Machine-learning estimates, not calculations

monoclinic HfO2, manganese–silicon defect pair (Mn_i–Si_Hf) / surrogate HSE06 (remark: shallow levels aren't counted) / transition level above valence band (+3/+2): 2.22 eV
hexagonal GeO2, potassium–aluminum defect pair (K_Ge–Al_Ge) / ML-estimated HSE06 (remark: shallow levels aren't counted) / transition level above valence band (-2/-3): 3.47 eV
beta-Ga2O3 in C2/m, cobalt–tin defect pair (Co_i–Sn_Ga) / ML-estimated HSE06 (remark: shallow levels aren't counted) / transition level above valence band (+2/0): 4.13 eV
hexagonal La2O3 in P-3m1, oxygen–zinc defect pair (O_i–Zn_La) / ML-predicted HSE06 (remark: shallow levels aren't counted) / transition level above valence band (0/-1): 1.15 eV